Values estimated by a neural network for real and hypothetical materials (not simulated directly)

ML-r²SCAN predicts that Al4V6Pt5W5 (Cm) has a bare plasma frequency ω_pl of 2.24 eV.

ML-r2SCAN, from the Fermi surface gives ScWGa (Pnma) a directionally averaged Drude plasma energy of 2.73 eV.

ML-r2SCAN, from the Fermi surface gives Pt₃Ag (Pm3̄m) a directionally averaged Drude plasma energy of 6.62 eV.

ML-r2SCAN+rVV10 gives Y₂CTe₄ (P2₁/m) a bare plasma frequency ω_pl of 2.88 eV.

ML-r²SCAN gives Rh₄Sn₃P (Pm) a bare plasma frequency ω_pl of 3.75 eV.

ML-r²SCAN predicts that La4Ag2GaAl (I4/mmm) has a bare plasma frequency ω_pl of 2.91 eV.

ML-r²SCAN gives CsCr₃Co₃Ge₈ (Immm) a bare plasma frequency ω_pl of 1.75 eV.

ML-r2SCAN, from the Fermi surface predicts that La₃PdPt₃ (Imm2) has a directionally averaged Drude plasma energy of 3.41 eV.

ML-r²SCAN gives LaPdAuNi₂ (P3m1) a bare plasma frequency ω_pl of 3.35 eV.

ML-r²SCAN predicts that Sc₆CoSe₂ (P6̄2m) has a bare plasma frequency ω_pl of 1.99 eV.

ML-r²SCAN gives AgLaMg₂ (Amm2) a bare plasma frequency ω_pl of 3.12 eV.

ML-r2SCAN+rVV10 predicts that Ca₂CuAl (R3m) has a bare plasma frequency ω_pl of 4.43 eV.